Estimates, from a fitted model

For each compound: ML-estimated ΔH_f [eV/atom]; ML-estimated volume modulus [GPa]
Ba3S4 | -2.1 39.6
TaSi0.348C0.522 (Fm-3m) | -0.64 265
GeTa<sub>3</sub> | -0.24 200
BSeF | -1.4 11.2
AsLi<sub>7</sub>Se<sub>6</sub> | -1.1 28.7
BaCoC2O6 | -2.0 68
Cl<sub>2</sub>PtSe | -0.47 27.6
BeN<sub>4</sub>SiY<sub>2</sub> | -1.6 159
Cu<sub>3</sub>Ru | 0.15 174
Cl<sub>2</sub>InN<sub>4</sub>S<sub>4</sub> | 0.06 11.4
Cl<sub>2</sub>H<sub>4</sub>O<sub>2</sub>Zn | -1.2 18.9
BaH<sub>4</sub>Sr | -0.63 33.5
Se<sub>4</sub>W<sub>3</sub> | -0.45 38.5
Br<sub>6</sub>LuRb<sub>3</sub> | -2.1 14.1
Ba<sub>7</sub>F<sub>12</sub>I<sub>2</sub> | -3.9 47.5
F<sub>4</sub>RbSm | -4.0 49.1
H2ILiS | -0.69 11.8
Cl<sub>6</sub>Cs<sub>2</sub>NaPr | -2.5 20.3
Hg<sub>3</sub>PtYbZr<sub>3</sub> | -0.58 113
La2Al17 | -0.24 74
Fe<sub>5</sub>Lu<sub>3</sub>O<sub>12</sub> | -2.6 163
AlRhF6 (R-3) | -2.8 44.2
AlCeF<sub>2</sub>OS | -3.5 104
BaCl<sub>6</sub>Ge | -1.8 23.2
Sb3Ni8 | -0.25 168
Cl<sub>3</sub>In | -1.4 13.4
H<sub>2</sub>K<sub>2</sub>O<sub>11</sub>Yb<sub>6</sub> | -3.1 101
Cd<sub>2</sub>N<sub>6</sub> | 0.53 38.6
RuS<sub>1.8715</sub>O<sub>0.0985</sub> | -0.71 191
Li<sub>5</sub>O<sub>4</sub>PS | -2.3 59
EuCoO3 (Pnma) | -2.4 177
Mg<sub>5.94</sub>In<sub>0.06</sub>Ag<sub>5.4</sub> | -0.18 65